Surrogate-model predictions

compound, space group, case, functional, remark, result
zinc-blende AlAs, F-43m, interstitial Cr next to interstitial H, surrogate DFT-HSE06, -, association energy (energy cost of separating the pair) for Fermi energy at the valence band edge -0.4 eV
cubic Y2O3, Ia-3, K on Y's site next to Na on Y's site, estimated DFT-HSE06, shallow levels aren't counted, acceptor ionization energy (0/-) 1.09 eV
diamond cubic Si, -, pair made of a lattice vacancy and a nitrogen interstitial defect, ML-predicted DFT-HSE06, shallow levels aren't counted, acceptor ionization energy (0/-) 0.78 eV
Mo, Im-3m, "I migration by the vacancy mechanism, bcc, on Mo's site, paired with a vacancy of Mo", estimated DFT-r2SCAN, -, migration barrier 1.67 eV
α-quartz SiO2, -, pair made of phosphorus at the oxygen position and a copper interstitial defect, surrogate DFT-HSE06, shallow levels aren't counted, trap level Et − Ev (0/2-) 6.84 eV
ZrO2, P42/nmc, "In migration by the vacancy mechanism, tetragonal, on Zr's site, paired with a vacancy of Zr, charge -5", ML-predicted DFT-r2SCAN, -, migration barrier 2.7 eV
TiSi2, Fddd, "Bi migration by the vacancy mechanism, C54, on Ti's site, paired with a vacancy of Ti", ML-estimated DFT-r2SCAN, -, migration barrier 4.4 eV
HfZrO4, Pc, "C on Hf's site next to Zn on Zr's site, an ordered alloy", ML-predicted DFT-HSE06, -, association energy (energy cost of separating the pair) for C_Hf (q = +1) + Zn_Zr (q = 0) -> (C_Hf–Zn_Zr) (q = +1) 1.32 eV
zinc-blende GaP, -, pair made of carbon at the phosphorus position and silicon at the gallium position, ML-DFT-HSE06, -, association energy (energy cost of separating the pair) for Fermi energy at mid-gap 0.61 eV
BAs, F-43m, "Te_i migration, zinc-blende, net charge 0", ML-estimated DFT-HSE06, -, migration barrier 1.73 eV
beta-Ga2O3, C2/m, Ag on Ga's site next to Be on Ga's site, ML-estimated DFT-HSE06, shallow levels aren't counted, donor ionization energy (+/0) 3.41 eV
rutile GeO2, -, pair made of copper at the germanium position and a sodium interstitial defect, ML-estimated DFT-HSE06, -, association energy (energy cost of separating the pair) for neutral defects 3.81 eV